Provenance: each value below was estimated by a machine-learned model emulating the named method, and none was calculated or measured. Some random noise has been added.

Within ML-HSE06, the E_bind (positive if bound) for neutral pair from neutral constituents for interstitial Au next to interstitial Cl in wurtzite AlN (P63mc) comes to 1.3 eV.
The ML-HSE06 pair binding energy (positive if bound) for neutral defects for the (Li_{Ga}–Mo_{i}) defect complex in beta-gallium(III) oxide is about 6.8 eV.
The binding energy Eb for neutral pair from neutral constituents (positive if bound) that ML-HSE06 assigns to the Ta-Mo pair (Ta_i–Mo_Si) in 4H-SiC is 3.8 eV.
According to ML-HSE06, the E_bind (positive if bound) for neutral defects for Li on Ca's site next to interstitial O in CaF2 (Fm-3m) equals about 1.34 eV.
[ML-HSE06] The binding energy (positive if they attract) (between neutral defects) for Mo on Zn's site next to interstitial C in ZnTe (F-43m) is 4.17 eV.
The binding energy (positive if they attract) (between neutral defects) for Zn_Si-C_Si in sinoite (Si₂N₂O), according to ML-HSE06, is about 1.4 eV.
In the ML-HSE06 description of a complex of a vacant Ce site and a W atom occupying a Ce lattice site in ceria (ceric oxide), the Eb for neutral defects (energy released on pairing) is about 0.6 eV.
The ML-HSE06 number for the binding energy of the complex (neutral defects, energy released on pairing) of interstitial Na next to interstitial Pd in zinc-blende ZnSe (F-43m) is 1.5 eV.
For the pair binding energy (energy of the isolated neutral defects minus that of the neutral pair) for the first-neighbour pair formed by Li occupying one Mo site and the Mo monovacancy in ML MoS2, the ML-HSE06 value is 0.76 eV.
Density functional theory with ML-HSE06 puts the association energy for neutral pair from neutral constituents (> 0 is attractive) for the tin–palladium complex (Sn_Mg–Pd_Mg) in magnesium oxide (MgO) (Fm-3m) at 2.80 eV.
The binding energy (energy released when two neutral defects form a neutral pair) obtained with ML-HSE06 for the first-neighbour pair formed by Bi substituting for S and the B adatom in ML WS2 is 2.1 eV.
For an empty Se lattice site directly beside the Al-on-Mo substitution in ML MoSe2, the binding energy (drop in energy from two distant neutral defects to one neutral pair) at the ML-HSE06 level of theory is about 1.99 eV.
ML-HSE06 predicts the binding energy (neutral defects, positive means attraction) for a V_{Zr}-Li_{i} pair in zirconium orthosilicate (I41/amd) to be 7.0 eV.
